ML estimates:

[ML-r2SCAN shifted to the HSE06 gap] Cu2HgSiS4 [I-42m]: estimated onset above band gap = 0.06 eV
[ML-r2SCAN shifted to the HSE06 gap] CuTaO(AsO₄) [P-1, no. 2]: estimated onset above band gap = 0.07 eV
[ML-r2SCAN+U shifted to the HSE06 gap] CoWO₃(BO₃) [P2₁/m, no. 11]: estimated onset above band gap = 0.11 eV
[ML-r2SCAN shifted to the HSE06 gap] Ba₅P₂Se₆O₂₂ [P2₁, no. 4]: estimated onset above band gap = 0.12 eV
[ML-r2SCAN shifted to the HSE06 gap+SOC] K4PbBr6 [R-3c]: estimated onset above band gap = 0.02 eV
[ML-r2SCAN shifted to the HSE06 gap] KAgHgF₆ [Imma, no. 74]: estimated onset above band gap = 0.17 eV
[ML-r2SCAN+U shifted to the HSE06 gap] Na2MnCrF7 [P3121]: estimated onset above band gap = 0.11 eV
[ML-r2SCAN shifted to the HSE06 gap] AlGeO₃ [C2/c, no. 15]: estimated onset above band gap = 0.16 eV
[ML-r2SCAN shifted to the HSE06 gap+SOC] Cs8V3SbMoPb3 [P-1]: estimated onset above band gap = 0.15 eV
[ML-r2SCAN shifted to the HSE06 gap] SrPdF₄ [I4/mcm, no. 140]: estimated onset above band gap = 0.38 eV
[ML-r2SCAN shifted to the HSE06 gap] CaSi2GeO6 [P-1]: estimated onset above band gap = 0.17 eV
[ML-r2SCAN+rVV10 shifted to the HSE06 gap] Rb2PtBr2F4 [I4/mmm]: estimated onset above band gap = 0.85 eV
[ML-r2SCAN shifted to the HSE06 gap] K₂UMo₂O₈ [P-1, no. 2]: estimated onset above band gap = 0.10 eV
[ML-r2SCAN+rVV10 shifted to the HSE06 gap] Ba₂Zn₃CdPBr₉ [P2₁/c, no. 14]: estimated onset above band gap = 0.24 eV
[ML-r2SCAN shifted to the HSE06 gap] Cs₂Al₂O(OH)₆ [Cm, no. 8]: estimated onset above band gap = 0.37 eV
[ML-r2SCAN shifted to the HSE06 gap] Sr₂Li₃TaO₆ [C2/m, no. 12]: estimated onset above band gap = 0.29 eV
[ML-r2SCAN shifted to the HSE06 gap] CaPdTeO6 [P312]: estimated onset above band gap = 0.13 eV
[ML-r2SCAN shifted to the HSE06 gap] LaGeV3O11 [C2]: estimated onset above band gap = 0.09 eV
[ML-r2SCAN shifted to the HSE06 gap] Ga₃Ag₃Bi₂P₆O₂₄ [Cc, no. 9]: estimated onset above band gap = 0.19 eV
[ML-r2SCAN+rVV10 shifted to the HSE06 gap] Ba₃NP [P2₁/c, no. 14]: estimated onset above band gap = 0.21 eV
[ML-r2SCAN+rVV10 shifted to the HSE06 gap] LaZr₆GeCl₁₅ [P2₁/m, no. 11]: estimated onset above band gap = 0.09 eV
[ML-r2SCAN+rVV10 shifted to the HSE06 gap] Hg₂CdZnSeS₃ [Cm, no. 8]: estimated onset above band gap = 0.04 eV
[ML-r2SCAN shifted to the HSE06 gap] Sr₇HfN₆ [Pbcn, no. 60]: estimated onset above band gap = 0.40 eV
[ML-r2SCAN shifted to the HSE06 gap] Bi(TeO₃)Cl [P2₁2₁2₁, no. 19]: estimated onset above band gap = 0.10 eV